Estimated by a model fitted to DFT

| Crystal | Theory | Remark | Work of separation [J/m²] |
|---|---|---|---|
| La (0001) (P6$_3$/mmc) covered by SrGa$_4$ (112) (I4/mmm) | ML-predicted r2SCAN+rVV10 | - | 1.88 |
| Pd (111) on top of α-silicon nitride-type Si$_3$N$_4$ (10−10) | ML-predicted r2SCAN+rVV10 | this method failed its lab check | 2.51 |
| R-3 CaPdF6(01-12) on Cmc21 Ge2ON2(110) | ML-predicted r2SCAN+rVV10 | - | 1.08 |
| Nb$_3$Si$_2$ (100) (P4/mbm) covered by Mo$_3$Si (110) (Pm-3n) | ML-predicted r2SCAN+rVV10 | - | 4.81 |